ML estimates for materials that may not exist (not first-principles results).

F6Ga2Li(110) (C2/m), from the bulk band edges by ML-HSE06 hybrid DFT → ionization potential 7.4 eV
C13H16O5 (C2), (20-1) surface, from the bulk band edges by ML-HSE06 hybrid DFT → ionization potential 6.2 eV
Cu2N2O6Se2Sr(010) (C2/m), from the bulk band edges by ML-r2SCAN meta-GGA → ionization potential 6.0 eV
NPoY(100) (Pnma), from the bulk band edges by ML-HSE06 hybrid DFT → ionization potential 4.0 eV